compound; symmetry; system; method; remark; result
monoclinic HfZrO₄(102̄) [ferroelectric hafnia (210)] grown on CaZrO₃(010), coincidence cell 2; -; -; ML-r2SCAN+rVV10; this method failed a lab check; work of separation W_sep 2.29 J m⁻²
Ta₀.₇Si₀.₃O₁.₇₉₈N₀.₃₆₈ glass; -; -; ML-r²SCAN; a learned potential made the glass; energy of formation -2.55 eV/atom
amorphous Nb68Ni32 oxide; -; -; ML-r2SCAN with HSE06's shift; "a learned potential made the glass; this method failed a lab check"; predicted Tauc band gap 4.09 eV
junction between BiScO₃ and CaSnO₃, coherently strained to (001)-oriented SrZr₀.₂₅Ti₀.₇₅O₃; -; -; an ML model of a dielectric-dependent hybrid+SOC; this method failed a lab check; VBM of the first layer relative to the second layer 1.63 eV
TmIn₃(100)/Ca₃PN(110) contact; -; -; ML-r2SCAN+rVV10 with HSE06 band edges; "this method failed a lab check; 4f levels left out"; n-type Schottky barrier 1.06 eV
La₈Ge₅Si; I4̄; -; ML-r²SCAN; -; free-carrier plasma frequency 0.38 eV
Ba₃Zr in contact with a-SiO₂; -; -; ML-r²SCAN; a learned potential made the glass; unrelaxed W_sep 2.95 J m⁻²
Cu₂CdGeTe₃S; Cm; In dopant on a Cd site, defect formation energy minimized over growth conditions; ML-r2SCAN+rVV10 with HSE06 band edges; further charges may be stable; E_form (E_F at midgap) 0.42 eV
junction between Ca₀.₅Pb₀.₅Zr₀.₂₅Ti₀.₇₅O₃ and SrSnO₃, coherently strained to (001)-oriented BaHf₀.₂₅Ti₀.₇₅O₃; -; -; an ML model of a dielectric-dependent hybrid+SOC; this method failed a lab check; CBM of the second layer relative to the first layer -0.02 eV
CaRh3Ga2; P6/mmm; Ca migration by the vacancy mechanism, path: the easiest; ML-r2SCAN on a learned potential's paths; -; migration energy barrier 1.79 eV
HfRh/c-BN(001) contact; -; -; ML-r2SCAN with HSE06 band edges; this method failed a lab check; n-type Schottky barrier 3.21 eV
Li₆SeS₃; R3̄; Li-on-Se antisite defect; ML-HSE06; further charges may be stable; transition level ε(1+/0) measured from the VBM 2.43 eV
α-FeSi₂/InGaP₂(001) contact; -; -; ML-r²SCAN; -; areal energy density of the interface 1.68 J m⁻²
Ca4Ti4Si3CO20; P-1; Cl on O's site; ML-DD-RSH-CAM; further charges may be stable; transition level ε(0/1-) measured from the VBM 5.57 eV
Mg9Al10Cd6N20; Pcca; -; ML-r2SCAN+rVV10; -; predicted band-gap energy 1.53 eV
hexagonal BN(0001) grown on BaMg₂P₂(0001); -; -; ML-r2SCAN+rVV10; this method failed a lab check; work of separation W_sep 0.38 J m⁻²
TlCa2Cl5; Cmcm; -; ML-r2SCAN and r2SCAN+rVV10; -; optical dielectric constant 2.95
CaY₂Si₂; P4/mbm; -; ML-r²SCAN; -; free-carrier plasma frequency 2.14 eV
InGaHgSe₅; I4̄; -; ML-r2SCAN+rVV10; -; bulk modulus B_0 29.0 GPa
BaFeSi3; I4mm; -; ML-r²SCAN; -; free-carrier plasma frequency 2.90 eV
Ia-3 La2O3(110) on P21/c BaO2H2(10-1); -; -; ML-r2SCAN+rVV10; this method failed a lab check; work of separation W_sep 1.14 J m⁻²
Ni2Ga3; P-3m1; Ga and Ni on each other's sites, charge: 0; ML-r²SCAN; -; energy cost of swapping two nearby atoms 2.02 eV
CoNi₉Ge₂; P4/mmm; interstitial Ni (Niᵢ) diffusion, path: the easiest; ML-r2SCAN on a learned potential's paths; -; migration energy barrier 0.31 eV
CaLaCo₂Ga₄; P2₁/m; -; ML-PBEsol; -; predicted band-gap energy 0.00 eV
NaMo₆Se₈(010) surface; P1; -; ML-r²SCAN; -; E_surf 0.32 J m⁻²
CaWO4; I41/a; (001) surface; an ML model of the study of adsorption in HSE06+D4 (starting from r2SCAN's structures); -; ΔE_ads(H₂O) at the HSE06-D4 level -0.95 eV
junction between β-Al₁.₅In₀.₅O₃ and β-AlGaO₃, coherently strained to (001)-oriented β-Al₀.₂₅In₀.₂₅Ga₁.₅O₃; -; -; an ML model of a dielectric-dependent hybrid+SOC; this method failed a lab check; CBM of the second layer relative to the first layer 0.01 eV
monolayer MoSe2 on VS2; -; -; ML-r2SCAN+rVV10; -; unrelaxed work of adhesion 0.35 J m⁻²
junction between β-AlGaO₃ and β-AlIn₀.₂₅Ga₀.₇₅O₃, coherently strained to (001)-oriented β-Al₀.₂₅Ga₁.₇₅O₃; -; -; an ML model of a dielectric-dependent hybrid+SOC; this method failed a lab check; VBM of the first layer relative to the second layer 0.01 eV
Ba₇Ta₈O₂₇; R3m; -; ML-r²SCAN; -; shear modulus μ 73 GPa
TbMoB₄; Pbam; -; ML-r²SCAN; 4f levels left out; predicted band-gap energy 0.17 eV
ZrPt5Ge; P4/mmm; (113) surface; ML-r²SCAN; -; work function φ 5.09 eV